Values estimated by a neural network (not simulated directly):

AlAs0.6875Sb0.3125/In0.6875Al0.3125As0.625P0.375 on InP(001) was studied in ML-HSE06 + SOC (remark: this method failed a lab check), where its conduction band offset E_c(In0.6875Al0.3125As0.625P0.375) − E_c(AlAs0.6875Sb0.3125) equals -0.35 eV.